Estimated by a model fitted to DFT

At the surrogate r2SCAN+rVV10 level, hexagonal Co(0001)/BaMg₂Bi₂(0001) (remark: this method failed a lab check: work of separation) shows a work of separation of 1.67 J/m².

According to surrogate r2SCAN+rVV10, I41md TaP(001) on Fm-3m RaF2(111) (remark: this method failed a lab check: work of separation) has a work of separation of 1.14 J/m².

At the surrogate r2SCAN+rVV10 level, Fe(100)/Ir₂P(111) shows a work of separation of 3.73 J/m².

At the surrogate r2SCAN+rVV10 level, Im-3m Fe(110) on P63mc ZnS(10-10) (remark: this method failed a lab check: work of separation) shows a work of separation of 1.71 J/m².

According to surrogate r2SCAN+rVV10, Pd₇Se₂(100)/Fe₄N(111) has a work of separation of 3.46 J/m².

According to surrogate r2SCAN+rVV10, FePt(001)/TiSb₂(110) has a work of separation of 3.51 J/m².

According to surrogate r2SCAN+rVV10, P-3m1 Ti2O(0001) on Cmcm Pd3Te2(110) has a work of separation of 4.16 J/m².

According to surrogate r2SCAN+rVV10, BaZrO₃(100)/Li₂CeP₂(101̄1) has a work of separation of 0.91 J/m².

At the surrogate r2SCAN+rVV10 level, Li₃Sb(110)/KO(110) shows a work of separation of 0.95 J/m².

According to surrogate r2SCAN+rVV10, Ag(110)/FePd(001) has a work of separation of 2.65 J/m².

According to surrogate r2SCAN+rVV10, Pnma Co2Si(101) on P4/mbm Nb3B2(111) has a work of separation of 5.04 J/m².

At the surrogate r2SCAN+rVV10 level, Ti₆O(0001)/Ag₂SeO₄(001) (remark: this method failed a lab check: work of separation) shows a work of separation of 6.6 J/m².